Surrogate-model predictions

monoclinic ZrO2 (P21/c), In on Zr's site next to Sr on Zr's site / surrogate DFT-HSE06 / binding energy for In(Zr)⁰ + Sr(Zr)⁰ ⇌ (In(Zr)-Sr(Zr))⁰ (isolated defects minus complex) 0.85 eV
rutile titanium dioxide (P4_2/mnm), Ga(O)–I(O) / ML-estimated DFT-HSE06 (remark: shallow levels aren't counted) / E(1+/0) - E_VBM 2.52 eV